Wherever a method is named below, the value is a machine-learned estimate of what it would give, not a calculation or measurement. Some random noise has been added.

Applied to the Nb_i defect located at the Si (111)/PdCu3 boundary (remark: an idealized interface), estimated DFT (r2SCAN) gives the segregation energy (minimum dopant energy over interface sites minus its energy within the semiconductor) as -2.0 eV.
The estimated DFT (r2SCAN) prediction for the segregation energy (minimum dopant energy over interface sites minus its energy within the semiconductor) of a single C interstitial sitting between the Zr3Si2 film and the Ge (111) surface (remark: an idealized interface) is -3.8 eV.
Estimated DFT (r2SCAN) segregation energy per atom (most stable interface position minus a position inside the semiconductor) for one In atom in place of a host Si atom sitting between the Zr3Ga2 film and the Si (001) surface (remark: an idealized interface): about -1.1 eV.
The interfacial segregation energy obtained with estimated DFT (r2SCAN) for the Nb (bcc)/SiGe (001) heterointerface hosting a substitutional N atom (remark: an idealized interface) is -2.87 eV.
With the estimated DFT (r2SCAN) functional, the bulk-to-interface transfer energy (dopant energy at the best interface site minus that in the semiconductor) for the ZrRh3/Si (001) heterointerface hosting an interstitial O atom (remark: an idealized interface) works out to about 0.2 eV.
Our estimated DFT (r2SCAN) estimate of the segregation energy (minimum dopant energy over interface sites minus its energy within the semiconductor) for substitutional Bi at the junction of IrO2 and Si (111) (remark: an idealized interface) is about -1.96 eV.
Here the segregation energy (dopant energy at the best interface site minus that inside the semiconductor) for the W interstitial at the interface between YGa6 (relaxed from COD 1523759) and Si (001) (remark: an idealized interface) is given by estimated DFT (r2SCAN) as -1.7 eV.
According to estimated DFT (r2SCAN), the best-site segregation energy for Bi occupying one Si site at the plane of contact between WGe2 and Si (110) (remark: an idealized interface) equals -1.5 eV.
With exchange and correlation described by estimated DFT (r2SCAN), the segregation energy (best interface site versus semiconductor bulk, negative values favour pile-up) for one Pt atom in an interstitial position at the plane of contact between CaSi and Ge (110) (remark: an idealized interface) is -1.6 eV.
The estimated DFT (r2SCAN) data give the dopant segregation energy (positive if the dopant prefers the semiconductor interior to every interface site) for interstitial Zr at the junction of K (bcc) and Si (111) (remark: an idealized interface) as -1.3 eV.
Our estimated DFT (r2SCAN) estimate of the interfacial segregation energy for an extra N atom between lattice sites at the buried interface of WC-covered Si (001) (remark: an idealized interface) is -1.5 eV.
[estimated DFT (r2SCAN)] The interfacial dopant segregation energy for Sn substituting for Si at the interface of PdSi on Si (110) (remark: an idealized interface) is -0.9 eV.
